crystal & theory & remark & DC dielectric constant \\
\hline
melt-quenched amorphous Ti$_{0.49}$Lu$_{0.4}$Al$_{0.11}$O$_{1.745}$ & ML-r²SCAN & a learned potential made the glass & 19.7 \\
melt-quenched amorphous Ge$_{0.31}$Si$_{0.32}$Te$_{0.37}$ & ML-r²SCAN & a learned potential made the glass & 18.3 \\